Ag2GaAlO4 [I-4], at 300 K
functional: ML-DFT (r2SCAN)
κ_lat without phonon-isotope scattering: 1.1 W m⁻¹ K⁻¹

Hg3Mn2O8 [Cmce], at 300 K
functional: ML-r2SCAN+U
κ_lat without phonon-isotope scattering: 1.1 W m⁻¹ K⁻¹

CoFeTi2O6 [#113], at 300 K
functional: ML-r2SCAN+U
κ_lat without phonon-isotope scattering: 6 W m⁻¹ K⁻¹

RhAl3As2Te2 [Cmce], at 300 K
functional: ML-r2SCAN+rVV10
κ_lat without phonon-isotope scattering: 11 W m⁻¹ K⁻¹

K5InO4 [#64], at 300 K
functional: ML-DFT (r2SCAN)
κ_lat without phonon-isotope scattering: 1.4 W m⁻¹ K⁻¹

Cs2Pb2Pt2O7 [P-1]
functional: ML-DFT (r2SCAN)
average lattice thermal conductivity κ_L at 300 K without isotope scattering (Boltzmann transport equation, r2SCAN): 1.8 W m⁻¹ K⁻¹

Rb2ZrO3 [Pnma], at 300 K
functional: ML-DFT (r2SCAN)
κ_lat without phonon-isotope scattering: 1.4 W m⁻¹ K⁻¹

Ba3LaTmS6 [#167], at 300 K
functional: ML-r2SCAN+rVV10
κ_lat without phonon-isotope scattering: 2.0 W m⁻¹ K⁻¹

Ca3Si6TeSe2 [#140]
functional: ML-r2SCAN+rVV10
average lattice thermal conductivity κ_L at 300 K without isotope scattering (Boltzmann transport equation, r2SCAN): 4 W m⁻¹ K⁻¹

NaHoBaF6 [P21/m], at 300 K
functional: ML-DFT (r2SCAN)
κ_lat without phonon-isotope scattering: 1.4 W m⁻¹ K⁻¹

Ga3HgAsSe5 [C2/m], at 300 K
functional: ML-DFT (r2SCAN)
κ_lat without phonon-isotope scattering: 1.5 W m⁻¹ K⁻¹

K3BiAs6Se12 [#147]
functional: ML-r2SCAN+rVV10
average lattice thermal conductivity κ_L at 300 K without isotope scattering (Boltzmann transport equation, r2SCAN): 0.5 W m⁻¹ K⁻¹

Sc2SeO2 [P63/mmc]
functional: ML-DFT (r2SCAN)
average lattice thermal conductivity κ_L at 300 K without isotope scattering (Boltzmann transport equation, r2SCAN): 11 W m⁻¹ K⁻¹

Li4Pb12SiO16 [#217], at 300 K
functional: ML-DFT (r2SCAN)
κ_lat without phonon-isotope scattering: 1.2 W m⁻¹ K⁻¹

K9Rb3S4O18 [#225], at 300 K
functional: ML-DFT (r2SCAN)
κ_lat without phonon-isotope scattering: 0.7 W m⁻¹ K⁻¹

Ba2HoPO6 [#143]
functional: ML-DFT (r2SCAN)
average lattice thermal conductivity κ_L at 300 K without isotope scattering (Boltzmann transport equation, r2SCAN): 2.6 W m⁻¹ K⁻¹

BaLuCuS3 [Cmcm], at 300 K
functional: ML-r2SCAN+rVV10
κ_lat without phonon-isotope scattering: 3.1 W m⁻¹ K⁻¹

TlGaO2 [#19], temperature: 300
functional: ML-DFT (r2SCAN)
average lattice thermal conductivity κ_L at 300 K without isotope scattering (Boltzmann transport equation, r2SCAN): 1.0 W m⁻¹ K⁻¹

CaGe2 [Pnma], at 300 K
functional: ML-DFT (r2SCAN)
κ_lat without phonon-isotope scattering: 1.5 W m⁻¹ K⁻¹

Cs9In5As8 [Ccce], at 300 K
functional: ML-r2SCAN+rVV10
κ_lat without phonon-isotope scattering: 0.4 W m⁻¹ K⁻¹

MgAlSiN3 [#9]
functional: ML-DFT (r2SCAN)
average lattice thermal conductivity κ_L at 300 K without isotope scattering (Boltzmann transport equation, r2SCAN): 73 W m⁻¹ K⁻¹

BeCuBSe3 [#148], at 300 K
functional: ML-r2SCAN+rVV10
κ_lat without phonon-isotope scattering: 4 W m⁻¹ K⁻¹

Cs2BaTeAs2 [C2/c], temperature: 300
functional: ML-r2SCAN+rVV10
average lattice thermal conductivity κ_L at 300 K without isotope scattering (Boltzmann transport equation, r2SCAN): 0.5 W m⁻¹ K⁻¹

Li2AlBS4 [#82], at 300 K
functional: ML-DFT (r2SCAN)
κ_lat without phonon-isotope scattering: 15 W m⁻¹ K⁻¹

BaThO3 [Pm-3m], temperature: 300
functional: ML-DFT (r2SCAN)
average lattice thermal conductivity κ_L at 300 K without isotope scattering (Boltzmann transport equation, r2SCAN): 2.6 W m⁻¹ K⁻¹

ZnNi3(CO3)4 [#155], at 300 K
functional: ML-r2SCAN+U
κ_lat without phonon-isotope scattering: 4 W m⁻¹ K⁻¹

Rb2Mg7Re2H18 [#99]
functional: ML-DFT (r2SCAN)
average lattice thermal conductivity κ_L at 300 K without isotope scattering (Boltzmann transport equation, r2SCAN): 4 W m⁻¹ K⁻¹

Si29Ge7 [P21/c], temperature: 300
functional: ML-DFT (r2SCAN)
average lattice thermal conductivity κ_L at 300 K without isotope scattering (Boltzmann transport equation, r2SCAN): 33 W m⁻¹ K⁻¹

CsK4Rb7Nb4Te16 [#2], temperature: 300
functional: ML-r2SCAN+rVV10
average lattice thermal conductivity κ_L at 300 K without isotope scattering (Boltzmann transport equation, r2SCAN): 0.24 W m⁻¹ K⁻¹

K3Y2Tl4BiS9 [P1]
functional: ML-r2SCAN+rVV10
average lattice thermal conductivity κ_L at 300 K without isotope scattering (Boltzmann transport equation, r2SCAN): 0.7 W m⁻¹ K⁻¹

TlGa3(BO3)4 [R32], at 300 K
functional: ML-DFT (r2SCAN)
κ_lat without phonon-isotope scattering: 5 W m⁻¹ K⁻¹

CdBeSe2 [#8], at 300 K
functional: ML-DFT (r2SCAN)
κ_lat without phonon-isotope scattering: 7 W m⁻¹ K⁻¹